ML-r²SCAN+rVV10 predicts that the (1 0 2) surface plane of CuAsTe2 (I-42d) (from the bulk band edges) has a VBM depth below vacuum of 4.8 eV.
ML-hybrid DFT (HSE06) predicts that the (011) surface of LaCoO3 (Pnma) (from the bulk band edges) has a VBM depth below vacuum of 5.7 eV.
ML-hybrid DFT (HSE06) gives the (1 1 1) surface plane of SiO2 (silicon dioxide) (Fm-3m) (from the bulk band edges) a VBM depth below vacuum of 10.9 eV.
ML-DFT (r2SCAN) predicts that the (332) surface of CaZr(AsO4)2 (I-4m2) (from the bulk band edges) has a VBM depth below vacuum of 7.5 eV.
ML-hybrid DFT (HSE06) gives the (0001) surface plane of ordered Cs0.5Na0.5GaH4 (R-3) (from the bulk band edges) a VBM depth below vacuum of 6.7 eV.
ML-hybrid DFT (HSE06) predicts that the (0001) surface of La3Ga2CrO9 (P-3m1) (from the bulk band edges) has a VBM depth below vacuum of 5.5 eV.
ML-hybrid DFT (HSE06) gives the (1 -2 0) surface plane of K10Sn(PO4)4 (P1) (from the bulk band edges) a VBM depth below vacuum of 4.8 eV.
ML-DFT (r2SCAN) gives the (010) surface of Y2Pb2O7 (P21/c) (from the bulk band edges) a VBM depth below vacuum of 6.9 eV.